At the ML-r²SCAN+rVV10 level, the single-layer GeS/Zn(10-10) interface shows an ideal work of separation (unrelaxed) of 0.5 J/m².
According to ML-r²SCAN+rVV10, the single-layer ZrS<sub>2</sub>/Cd(0001) interface has an ideal work of separation (unrelaxed) of 0.6 J/m².
At the ML-r²SCAN+rVV10 level, the single-layer GeS/Ir(110) interface shows an ideal work of separation (unrelaxed) of 4.2 J/m².
According to ML-r²SCAN+rVV10, the single-layer PtS<sub>2</sub>/Sb(01-12) interface has an ideal work of separation (unrelaxed) of 0.4 J/m².